Machine-learning estimates, not calculations

## AlN (aluminum nitride), interstitial nitrogen neighboring substitutional strontium on the aluminum site (N_i–Sr_Al)
surrogate DFT-HSE06 results
remark: shallow levels aren't counted
trap level Et − Ev (0/+1): 1.33 eV

## baddeleyite (zirconia), fluorine interstitial neighboring substitutional copper on the zirconium site (F_i–Cu_Zr)
surrogate DFT-HSE06 results
remark: shallow levels aren't counted
trap level Et − Ev (-1/0): 1.05 eV

## monoclinic HfO2 in P21/c, Li on Hf's site next to S on O's site
surrogate DFT-HSE06 results
remark: shallow levels aren't counted
trap level Et − Ev (-3/-1): 3.04 eV

## GaAs (gallium arsenide), substitutional lanthanum on the gallium site neighboring a gallium-on-arsenic antisite (LaGa–GaAs)
estimated DFT-HSE06 results
remark: shallow levels aren't counted
trap level Et − Ev (-1/0): 0.67 eV